Estimated by a model fitted to DFT

Compound	Method	Remark	Work of separation [J/m²]
cubic CoGa(110)/orthorhombic Sb2Se3(100) interface	surrogate r²SCAN+rVV10	this method failed a lab check: work of separation	0.9
Zr(0001)/scheelite-type CaWO4(001) interface	surrogate r²SCAN+rVV10	this method failed a lab check: a work of adhesion's change between two substrates	2.2